Surrogate-model predictions

| Compound | Functional | Work of separation [J/m²] |
|---|---|---|
| Cmcm NiB(010) on P63/mmc Mo2GaC(10-12) | surrogate r²SCAN+rVV10 | 3.17 |